Machine-learning estimates, not calculations

| Crystal | Case | Method | Complex binding energy ((In_Zn-Be_i)⁺ formed from In_Zn⁺ + Be_i²⁺ + 2 e⁻, > 0 is attractive) [eV] |
|---|---|---|---|
| wurtzite zinc oxide | indium-beryllium pair (In_Zn–Be_i) | ML-DFT-HSE06 | -0.57 |